Machine-learning estimates, not calculations

Calculations on diffusion of Al-site W via Al vacancies in corundum aluminum oxide (neutral charge state) with ML-predicted HSE06 yield a migration barrier of 2.98 eV.

Calculations on B on Hf's site next to F on O's site in monoclinic HfO2 [P21/c] with surrogate HSE06 (remark: shallow levels aren't counted) yield an acceptor level (0/1−) above Ev of 4.99 eV.

Calculations on the Sc-Se pair (Sc_{Be}–Se_{O}) in wurtzite beryllia [P63mc] with estimated HSE06 yield a binding energy of the complex (Sc_{Be}[1−] + Se_{O}[2−] -> (Sc_{Be}-Se_{O})[3−], isolated defects minus complex) of 1.22 eV.

Calculations on Cu migration by the interstitial mechanism in YF3 [Pnma] (orthorhombic, charge +1) with ML-r²SCAN yield a migration barrier of 1.15 eV.